Machine-learning estimates, not calculations

| Compound | Theory | Remark | Work of separation (WoS) [J/m²] |
|---|---|---|---|
| PtIn2 (110) on CaBr2 (010) | ML-estimated r2SCAN+rVV10 | this method failed a lab check: work of separation | 0.54 |